Estimated by a model fitted to DFT

A complex of substitutional Fe on the Ga site and a single Cd atom replacing Ga at nearest-neighbour separation in cubic GaAs was studied in ML-estimated HSE06 (remark: shallow levels aren't counted), where its transition level for -1/-2 relative to the VBM equals 0.82 eV.
The La_In-Mn_i pair in zinc-blende InP [F-43m] was studied in ML-estimated HSE06, where its binding energy with the Fermi level at the valence band's top equals 0.2 eV.